Surrogate-model predictions for known or invented materials.

crystal; theory; remark; effective metal work function [eV]
film of crystalline HfZrN2 on ZrO2, with 4.5 O/nm² at the interface; ML-r2SCAN; "a learned potential made the glass; this method failed a lab check"; 3.8
film of largely disordered V3Hf on HfO2; ML-r2SCAN; "a learned potential made the glass; this method failed a lab check"; 3.6
film of Bi3Re on SiO2; ML-r2SCAN; "a learned potential made the glass; this method failed a lab check"; 4.0
film of Mn3Tc on HfO2; ML-r2SCAN; "a learned potential made the glass; this method failed a lab check"; 4.0
crystalline Ta on amorphous HfSiO4; ML-r2SCAN; "a learned potential made the glass; this method failed a lab check"; 4.1
film of crystalline HfTiN2 on Al2O3; ML-r2SCAN; "a learned potential made the glass; this method failed a lab check"; 3.2
film of Ta3Ba on HfO2; ML-r2SCAN; "a learned potential made the glass; this method failed a lab check"; 3.3
film of crystalline MoTaN2 on ZrO2, with 2 O/nm² at the interface; ML-r2SCAN; "a learned potential made the glass; this method failed a lab check"; 4.0
film of W3Si on HfO2; ML-r2SCAN; "a learned potential made the glass; this method failed a lab check"; 4.0
Al3Ga on amorphous HfSiO4; ML-r2SCAN; "a learned potential made the glass; this method failed a lab check"; 4.0
film of crystalline Hf3ZrC4 on SiO2; ML-r2SCAN; "a learned potential made the glass; this method failed a lab check"; 4.4
BiCa on amorphous HfO2; ML-r2SCAN; "a learned potential made the glass; this method failed a lab check"; 3.4
film of PtSc on Al2O3, with 7 O/nm² at the interface; ML-r2SCAN; "a learned potential made the glass; this method failed a lab check"; 4.3
crystalline Ti3Ru on amorphous HfO2 with 2 O/nm² between them; ML-r2SCAN; "a learned potential made the glass; this method failed a lab check"; 3.7
film of largely disordered ZnCd on HfO2; ML-r2SCAN; "a learned potential made the glass; this method failed a lab check"; 3.9
Co3Ni on amorphous HfO2; ML-r2SCAN; "a learned potential made the glass; this method failed a lab check"; 4.3
film of crystalline Nb3AlN4 on HfO2; ML-r2SCAN; "a learned potential made the glass; this method failed a lab check"; 4.0
AuSr on amorphous HfSiO4; ML-r2SCAN; "a learned potential made the glass; this method failed a lab check"; 3.7
film of InNi on HfO2; ML-r2SCAN; "a learned potential made the glass; this method failed a lab check"; 4.0
film of Pt3Re on ZrO2; ML-r2SCAN; "a learned potential made the glass; this method failed a lab check"; 4.8
film of Be3Sn on HfO2, with 2 O/nm² at the interface; ML-r2SCAN; "a learned potential made the glass; this method failed a lab check"; 3.6
film of largely disordered NbTl on HfO2; ML-r2SCAN; "a learned potential made the glass; this method failed a lab check"; 3.9
film of crystalline TaInN2 on ZrO2, with 7 O/nm² at the interface; ML-r2SCAN; "a learned potential made the glass; this method failed a lab check"; 4.7
Sr3Al on amorphous SiO2; ML-r2SCAN; "a learned potential made the glass; this method failed a lab check"; 2.9